Properties predicted by machine learning for real and hypothetical materials.

Crystal & Symmetry & Theory & Widest gap in the phonon density of states [1/cm] \\
\hline
Na2AgSb & Cmcm & ML-r²SCAN+rVV10 & 3 \\
Y3NiInS7 & P63 & ML-r²SCAN & 36 \\
Cu2Ti3O8 & P4332 & ML-r²SCAN & 16 \\
Na4SrCdSnAu2 & I4/mmm & ML-r²SCAN & 6 \\
Sc2C & I41/amd & ML-r²SCAN & 45 \\
C16H10CdP6S2 & P4/n & ML-r²SCAN+rVV10 & 1508 \\
Pb3(VO4)2 & C2/c & ML-r²SCAN & 247 \\
BaEr2S4 & Pnma & ML-r²SCAN & 16 \\